Estimates from a network trained on simulations for known or invented materials (not calculations).

## (010)-oriented LiGaPdSe₄ surface [Pc]
ML-r²SCAN results
E_vac − E_VBM: 5.6 eV

## C2/c Nb2O5(001) on C2/m HgCdO2(11-1)
ML-r²SCAN+rVV10 results
remark: this method failed a lab check
work of separation W_sep: 1.0 J/m²

## CrTi3Te6 [R-3]
ML-r²SCAN results
G: 31 GPa

## Cs2Cd3S4 [Ibam], (011) surface
ML-r²SCAN+rVV10 results
E_vac − E_VBM: 4.8 eV

## SrAl [Pm-3m]
ML-r²SCAN results
ωp: 5.0 eV

## amorphous Al₁₈.₉Si₁₆.₆Ca₁.₅O₆₃
ML-r²SCAN+rVV10 results
remark: a learned potential made the glass
mass density ρm: 2.6 g/cm^3

## cubic ZnS (100) covered by orthorhombic HfSi₂ (010)
ML-r²SCAN+rVV10 results
remark: this method failed a lab check
work of separation W_sep: 1.9 J/m²

## interface of GaSb₀.₆₂₅P₀.₃₇₅ with In₀.₃₁₂₅Al₀.₁₂₅Ga₀.₅₆₂₅P, coherently strained to (001)-oriented GaAs
ML-HSE06+SOC results
remark: this method failed a lab check
conduction band offset (In₀.₃₁₂₅Al₀.₁₂₅Ga₀.₅₆₂₅P relative to GaP₀.₃₇₅Sb₀.₆₂₅): 0.0 eV

## (101)-oriented NdAsSe surface [Pnma]
ML-r²SCAN+rVV10 results
surface energy σ: 0.8 J/m²

## LaNbO₄ (lanthanum niobate) [P2₁2₁2]
ML-HSE06, on the structure from r²SCAN+U results
optical permittivity ε_opt: 4.4

## BaSrAlBRu2 [P2/m]
ML-r²SCAN results
predicted band gap Eg: 0.0 eV

## interface of LaInO₃ with CaHfO₃, coherently strained to (001)-oriented Sr₀.₅Pb₀.₅Hf₀.₂₅Ti₀.₇₅O₃
an ML model of a dielectric-dependent hybrid+SOC results
remark: this method failed a lab check
valence band offset (LaInO₃ relative to CaHfO₃): 0.7 eV

## Ti₆Mn₃S₁₃ [Fd-3m]
ML-PBEsol+SOC results
intrinsic resistivity at 300 K: 120 μΩ·cm

## K2AlF5 [Immm]
ML-r²SCAN results
predicted band gap Eg: 7.5 eV

## Ca2Ga2Se2S3 [P-3m1]
ML-r²SCAN and r²SCAN+rVV10 results
optical permittivity ε_opt: 5.5

## interface of β-In₀.₅Al₀.₅GaO₃ with β-Ga₁.₅Al₀.₅O₃, coherently strained to (010)-oriented β-Al₁.₅Ga₀.₅O₃
an ML model of a dielectric-dependent hybrid+SOC results
remark: this method failed a lab check
conduction band offset (β-Al₀.₅Ga₁.₅O₃ relative to β-Al₀.₅In₀.₅GaO₃): 0.8 eV

## ScPd₂F₉ [P321]
ML-HSE06 results
predicted band gap Eg: 1.9 eV

## Bi(0001) on Mo2C(101) (ζ-Fe2N structure)
ML-r²SCAN+rVV10 results
remark: this method failed a lab check
work of separation W_sep: 1.7 J/m²

## (001)-oriented Na₄Zn₃Se₅ surface [Pnma]
ML-r²SCAN+rVV10 results
E_vac − E_VBM: 4.1 eV

## Rb₂PbTiO₄ [R3m], In dopant on a Ti site (InTi)
an ML model of the study of a defect (r²SCAN+rVV10, against HSE06's band edges, with one trapped carrier's self-interaction removed) results
remark: further charges may be stable
formation energy of the defect with the Fermi level at mid-gap, under growth conditions that favour it: 0.5 eV

## Be₁₃C₅N₂ [Amm2], N antisite on the C site (NC)
ML-r²SCAN with HSE06 band edges results
remark: further charges may be stable
(+/0) CTL above the VBM: 2.1 eV

## amorphous La₃₃.₅Hf₅.₄O₆₁.₁
ML-r²SCAN+rVV10 results
remark: a learned potential made the glass
Young's modulus: 84 GPa

## Zr₂CuZn₃ [Pmm2]
ML-r²SCAN results
ωp: 4.0 eV

## amorphous Si₁₄.₈Ti₁₃.₇Al₅.₈O₆₅.₇
ML-HSE06 results
remark: a learned potential made the glass
predicted electronic band gap taking tail states into account: 4.4 eV